Estimates for ideal, clean interfaces

Crystal; Functional; Remark; Ideal work of separation [J m⁻²]
Pmn21 Ag3AsS4(010) on R-3m RbLaO2(0001); estimated r²SCAN+rVV10; -; 0.4
Dy(10-10) deposited on Cs(110); estimated r²SCAN+rVV10; -; 0.5
berlinite-type GaPO4(01−12) covered by Al3Sc(111); estimated r²SCAN+rVV10; this method failed a lab check: a work of adhesion's change between two substrates; 1.5
Li(110) deposited on Co2B(101); estimated r²SCAN+rVV10; -; 2.6
Ba2ZnSb2(010) deposited on Ag2BaSnS4(001); estimated r²SCAN+rVV10; -; 0.7
P-3m1 Ag2F(10-10) on P63mc MgTe(10-10); estimated r²SCAN+rVV10; this method failed a lab check: work of separation; 1.2
Fm-3m NdSb(100) on Fd-3m LuRh2(100); estimated r²SCAN+rVV10; -; 2.3
monoclinic MoO2(010) deposited on V3Si(100); estimated r²SCAN+rVV10; -; 3.1
Pm-3m YbIn(110) on Pm-3m TiRu(110); estimated r²SCAN+rVV10; -; 3
CuSe2(010) deposited on Cu2ZnSiTe4(110); estimated r²SCAN+rVV10; this method failed a lab check: work of separation; 0.4
R-3m MoB2(10-14) on P6/mmm LaGa2(10-11); estimated r²SCAN+rVV10; -; 2.6
Rh2P(111) deposited on InVO4(010); estimated r²SCAN+rVV10; this method failed a lab check: work of separation; 1
VTc(111) deposited on Ta2Ni(110); estimated r²SCAN+rVV10; -; 5.3
Fd-3m NdMg2(100) on I-4m2 KGa3(112); estimated r²SCAN+rVV10; this method failed a lab check: work of separation; 1.9
orthorhombic perovskite-type NaTaO3(001) covered by Pt3Sn(111); estimated r²SCAN+rVV10; this method failed a lab check: a work of adhesion's change between two substrates; 0.8
NbSb2(20-1) deposited on Gd3GaO6(110); estimated r²SCAN+rVV10; this method failed a lab check: work of separation; 0.6
Sr3GeO(010) deposited on triclinic HfZrO4(001) [baddeleyite (001)]; estimated r²SCAN+rVV10; -; 1.6
Ti2AlC(0001) deposited on YbSi2(11-20); estimated r²SCAN+rVV10; -; 3.3
NdAlO3(11-20) deposited on Cu3TaS4(110); estimated r²SCAN+rVV10; -; 1.1
YAg(100) deposited on t-HfO2(100); estimated r²SCAN+rVV10; this method failed a lab check: work of separation; 2.4
Co2FeAl(100) deposited on Al4C3(0001); estimated r²SCAN+rVV10; this method failed a lab check: work of separation; 2.8
WSi2(001) deposited on BaWO4(001); estimated r²SCAN+rVV10; this method failed a lab check: work of separation; 1.1
Fm-3m HfN(100) on P4/mmm K2PdCl4(001); estimated r²SCAN+rVV10; this method failed a lab check: work of separation; 1.4
Hf5Al3N(0001) deposited on Au(111); estimated r²SCAN+rVV10; -; 3.4